Estimated by a model fitted to DFT

We ran ML-estimated r²SCAN+rVV10 on indium(001) grown on tungsten mononitride (10-10) and found that its work of separation is 0.9 J/m². When nickel monoaluminide (110) grown on PdP2O6(210) is calculated with ML-estimated r²SCAN+rVV10 (remark: this method failed a lab check: work of separation), the work of separation is 1.6 J/m². When lanthanum rhodate (110) grown on Mg2PN3(100) is calculated with ML-estimated r²SCAN+rVV10, the work of separation is 2.2 J/m². We ran ML-estimated r²SCAN+rVV10 on Sr3GeO(010) grown on Ba4Sb2O(001) and found that its work of separation is 0.9 J/m². When Sb2Te(0001) grown on tantalum dioxide (110) is calculated with ML-estimated r²SCAN+rVV10, the work of separation is 0.7 J/m². When cubic strontium zirconate (110) grown on SnF3(100) is calculated with ML-estimated r²SCAN+rVV10, the work of separation is 1.3 J/m². When Ti6Ge5(010) grown on Ba3SnO(100) is calculated with ML-estimated r²SCAN+rVV10, the work of separation is 1.7 J/m². When the iridium(111)/ditantalum silicide (101) interface is calculated with ML-estimated r²SCAN+rVV10 (remark: this method has passed no lab check, and failed one on pairs that react), the work of separation is 5.1 J/m². We ran ML-estimated r²SCAN+rVV10 on LaCd(111) grown on iron diphosphide (010) (remark: this method failed a lab check: work of separation) and found that its work of separation is 2.8 J/m². We ran ML-estimated r²SCAN+rVV10 on Pnma PdGe(011) on R-3m PdCoO2(01-15) and found that its work of separation is 2.5 J/m². When the rhodium(001)/yttrium hexaboride (111) interface is calculated with ML-estimated r²SCAN+rVV10 (remark: this method has passed no lab check, and failed one on pairs that react), the work of separation is 3.8 J/m². When hafnium carbide (100) grown on Na4OI2(001) is calculated with ML-estimated r²SCAN+rVV10 (remark: this method failed a lab check: work of separation), the work of separation is 0.4 J/m². We ran ML-estimated r²SCAN+rVV10 on iron rhodium (110) grown on scandium dodecaboride (110) and found that its work of separation is 4.5 J/m². We ran ML-estimated r²SCAN+rVV10 on R-3m KErS2(10-14) on R-3 MgPdF6(01-12) and found that its work of separation is 0.9 J/m². When Fm-3m Co2FeAl(100) on Pnma ThSe2(100) is calculated with ML-estimated r²SCAN+rVV10 (remark: this method failed a lab check: work of separation), the work of separation is 2.2 J/m². We ran ML-estimated r²SCAN+rVV10 on the molybdenum(110)/corundum-structured alumina(11−20) interface (remark: this method failed a lab check: a work of adhesion's change between two substrates) and found that its work of separation is 2.1 J/m². We ran ML-estimated r²SCAN+rVV10 on Sr2Ru3O10(100) grown on rhodium(100) and found that its work of separation is 1.9 J/m². When Fm-3m YP(100) on Fm-3m SrSe(100) is calculated with ML-estimated r²SCAN+rVV10 (remark: this method failed a lab check: work of separation), the work of separation is 0.5 J/m². We ran ML-estimated r²SCAN+rVV10 on SmSI(0001) grown on barium tungstate (001) and found that its work of separation is 0.3 J/m². We ran ML-estimated r²SCAN+rVV10 on NaErS2(0001) grown on gallium arsenide (111)A and found that its work of separation is 0.6 J/m². When phosphorus(010) grown on strontium sulfide (100) is calculated with ML-estimated r²SCAN+rVV10, the work of separation is 0.5 J/m². We ran ML-estimated r²SCAN+rVV10 on Hf5Si3(10-10) grown on TiIr3(110) and found that its work of separation is 6 J/m². When tantalum nitride (10-10) [P-6m2] grown on silver bromide (100) is calculated with ML-estimated r²SCAN+rVV10 (remark: this method failed a lab check: work of separation), the work of separation is 0.6 J/m². We ran ML-estimated r²SCAN+rVV10 on LaCuO3(01-12) grown on Pt3Si(10-1) and found that its work of separation is 3.3 J/m². We ran ML-estimated r²SCAN+rVV10 on Ti2GaN(0001) grown on Ta4N5(100) and found that its work of separation is 4.2 J/m². When FeCo(110) grown on potassium hexachlorostannate (100) is calculated with ML-estimated r²SCAN+rVV10 (remark: this method failed a lab check: work of separation), the work of separation is 0.4 J/m². We ran ML-estimated r²SCAN+rVV10 on La(001) on Mo-ended Mo2B(001) (CuAl2 structure) (remark: this method has passed no lab check, and failed one on pairs that react) and found that its work of separation is 2.9 J/m². When Al(111) on La2SiO5(−101) (X1 oxyorthosilicate structure) is calculated with ML-estimated r²SCAN+rVV10 (remark: this method failed a lab check: a work of adhesion's change between two substrates), the work of separation is 1 J/m². When tantalum(100) grown on strontium molybdate (112) is calculated with ML-estimated r²SCAN+rVV10 (remark: this method failed a lab check: work of separation), the work of separation is 2.2 J/m². When Ibam Ba2ZnSb2(010) on P-4m2 AlInAs2(100) [zincblende (110)] is calculated with ML-estimated r²SCAN+rVV10, the work of separation is 0.6 J/m². When tantalum diboride (0001) grown on zirconium dodecaboride (100) is calculated with ML-estimated r²SCAN+rVV10, the work of separation is 5 J/m². When tantalum oxynitride (11-1) grown on strontium selenide (100) is calculated with ML-estimated r²SCAN+rVV10, the work of separation is 0.6 J/m².